CuPu₂F₁₂ (space group P-1, triclinic) / ML-HSE06 / sub-bandgap reflectance 0.059
CsLi₂BTe₃ (space group P-1, triclinic) / ML-r2SCAN / sub-bandgap reflectance 0.13
Cs₂Ca₂Tc₂PdO₁₂ (space group P1, triclinic) / ML-r2SCAN / sub-bandgap reflectance 0.09
Na₃InB₄O₉ (space group P2₁/m, monoclinic) / ML-r2SCAN / sub-bandgap reflectance 0.055
Sc3CuPt7O20 (space group R3) / ML-r2SCAN / sub-bandgap reflectance 0.34
BaCo(SeO₄)₂ (space group R-3, rhombohedral) / ML-r²SCAN+U and HSE06 / sub-bandgap reflectance 0.08
LiAgW₂O₇ (space group P-3m1, trigonal) / ML-r2SCAN / sub-bandgap reflectance 0.13
La₂Ti₆O₁₃ (space group P4/n, tetragonal) / ML-r²SCAN+U and HSE06 / sub-bandgap reflectance 0.15